Estimates for ideal, clean interfaces

CaTiO₃(100)/GdTaO₄(001) interface by ML-estimated r2SCAN+rVV10 -> interface separation energy 1.62 J/m^2
AlB₂(101̄2)/CdSiAs₂(101) interface by ML-estimated r2SCAN+rVV10 (remark: this method failed a lab check: work of separation) -> interface separation energy 0.91 J/m^2
Fm-3m Ag(100) on R-3m Ba3As2O8(0001) by ML-estimated r2SCAN+rVV10 (remark: this method failed a lab check: work of separation) -> interface separation energy 0.43 J/m^2
Os(101̄0)/CuInSe₂(110) interface by ML-estimated r2SCAN+rVV10 (remark: this method failed a lab check: work of separation) -> interface separation energy 2.19 J/m^2
TaO₂(100)/BeSe(110) interface by ML-estimated r2SCAN+rVV10 (remark: this method failed a lab check: work of separation) -> interface separation energy 1.47 J/m^2
VB₂(101̄1)/Sc₅Ge₃(101̄0) interface by ML-estimated r2SCAN+rVV10 -> interface separation energy 3.6 J/m^2
TiB₂(101̄2)/hexagonal MoTe₂(0001) interface by ML-estimated r2SCAN+rVV10 (remark: this method failed a lab check: work of separation) -> interface separation energy 1.12 J/m^2
Fm-3m Co2MnSn(111) on P213 CoSi(111) by ML-estimated r2SCAN+rVV10 -> interface separation energy 4.46 J/m^2
NbRh₃(110)/Pt(111) interface by ML-estimated r2SCAN+rVV10 -> interface separation energy 4.64 J/m^2
VSi-terminated V₃Si(001)–Pt(001) interface by ML-estimated r2SCAN+rVV10 (remark: this method has passed no lab check, and failed one on pairs that react) -> work of interfacial separation per unit area 5.32 J/m^2
P63/mmc Co(10-10) on P63/mmc AlTi4N3(0001) by ML-estimated r2SCAN+rVV10 -> interface separation energy 5.27 J/m^2
ZrIr₃(111)/Os(101̄1) interface by ML-estimated r2SCAN+rVV10 -> interface separation energy 6.17 J/m^2
Ir₂P(110)/LiO(112̄0) interface by ML-estimated r2SCAN+rVV10 (remark: this method failed a lab check: work of separation) -> interface separation energy 2.62 J/m^2
Ta₃B₂(100)/Ni₃S₂(101̄1) interface by ML-estimated r2SCAN+rVV10 -> interface separation energy 3.42 J/m^2
Pt₂Te₃(0001)/RuAl₂(001) interface by ML-estimated r2SCAN+rVV10 (remark: this method failed a lab check: work of separation) -> interface separation energy 1.11 J/m^2
Si(111)/BAs(111)B interface by ML-estimated r2SCAN+rVV10 -> interface separation energy 2.38 J/m^2
Mo(110)/NbTe₂(201̄) interface by ML-estimated r2SCAN+rVV10 -> interface separation energy 2 J/m^2
P213 PtAl(110) on Fm-3m SrCl2(110) by ML-estimated r2SCAN+rVV10 (remark: this method failed a lab check: work of separation) -> interface separation energy 0.87 J/m^2
P21/c Pd7Se2(100) on Fm-3m CaF2(110) by ML-estimated r2SCAN+rVV10 (remark: this method failed a lab check: work of separation) -> interface separation energy 0.45 J/m^2
Sc₂Se₃(001)/HfSe₃(001) interface by ML-estimated r2SCAN+rVV10 -> interface separation energy 0.43 J/m^2
ZrTe(101̄0)/Ni₃Si(110) interface by ML-estimated r2SCAN+rVV10 -> interface separation energy 1.98 J/m^2
graphite-structured C(0001)–Pb(001) interface by ML-estimated r2SCAN+rVV10 (remark: this method failed its lab check) -> work of interfacial separation per unit area 0.33 J/m^2
Cmcm NiB(110) on P4/nmm LaCuOS(102) by ML-estimated r2SCAN+rVV10 (remark: this method failed a lab check: work of separation) -> interface separation energy 1.4 J/m^2
I41/amd Sn(110) on R3m Sb2TeSe2(0001) by ML-estimated r2SCAN+rVV10 (remark: this method failed a lab check: work of separation) -> interface separation energy 0.36 J/m^2
Pm-3m NdB6(111) on Fd-3m LiGa(111) by ML-estimated r2SCAN+rVV10 -> interface separation energy 1.16 J/m^2
Zr₃Te(100)/SrNb₄O₆(001) interface by ML-estimated r2SCAN+rVV10 -> interface separation energy 2.17 J/m^2
I-42d AgGaSe2(101) on R-3m GaGeTe(0001) by ML-estimated r2SCAN+rVV10 -> interface separation energy 0.22 J/m^2
Pt(111) on GeO2(100) (rutile structure) by ML-estimated r2SCAN+rVV10 (remark: this method failed a lab check: a work of adhesion's change between two substrates) -> work of interfacial separation per unit area 0.51 J/m^2
Hf₃AlN(010)/Mg₂Si(110) interface by ML-estimated r2SCAN+rVV10 (remark: this method failed a lab check: work of separation) -> interface separation energy 2.84 J/m^2
Ca(111)/LuIr₂(111) interface by ML-estimated r2SCAN+rVV10 -> interface separation energy 2.95 J/m^2
InBi(102)/CdAs₂(110) interface by ML-estimated r2SCAN+rVV10 (remark: this method failed a lab check: work of separation) -> interface separation energy 0.9 J/m^2
Ti₂GaC(101̄0)/SnS₂(0001) interface by ML-estimated r2SCAN+rVV10 (remark: this method failed a lab check: work of separation) -> interface separation energy 1.38 J/m^2